ML-r²SCAN gives CsNb2ReO5F8 (Pnma, No. 62) a m_e* of 15.2 m_e.
ML-r²SCAN+U+rVV10 gives La2AlRhO6 (P42nm) a m_e* of 0.73 m_e.
ML-r²SCAN+rVV10 predicts that Ge10H8Br2N2Zn (Pmn21) has a m_e* of 0.56 m_e.
ML-r²SCAN+rVV10 gives CaCd2I6 (C2/m, No. 12) a m_e* of 0.51 m_e.